Machine-learning estimates for real and hypothetical materials (not first-principles results)

ML-r2SCAN meta-GGA run on amorphous SiO₂/HfO₂ with a mixed-oxide dipole layer (50% Al, 50% Sc) (remark: a learned potential made the glass; this method failed a lab check; the HfO2 is largely crystalline) finished: threshold shift = -0.02 V
ML-r2SCAN+rVV10 run on orthorhombic KCaMgAgSnCl₈ (space group Pnn2) finished: mean electron mass = 1.3 m_e
ML-r2SCAN meta-GGA run on monoclinic YZn₉Ni₁₁Pt₆(100) surface (space group C2/m) finished: work function = 4.3 eV
ML-r2SCAN+rVV10 run on rhombohedral P (space group R-3m), Ti in dilute solid solution finished: heat of solution from its element = -0.7 eV
ML-r2SCAN meta-GGA run on tetragonal Sr₄VNiGePtN₂ (space group P4mm) finished: shear modulus = 37 GPa
ML-HSE06 hybrid DFT run on hexagonal LiPb₃SnSe₄I₃ (space group P6₃) finished: energy of formation = -0.7 eV/atom
ML-r2SCAN meta-GGA run on Zn16N4Cl3O8F (space group I-4) finished: hole mass = 3.0 m_e
ML-r2SCAN+rVV10 with HSE06 band edges run on Pm-3m NiAl(110) on P-4m2 InGaSb2(001) [zincblende (100)] (remark: this method failed a lab check) finished: electron barrier = 0.1 eV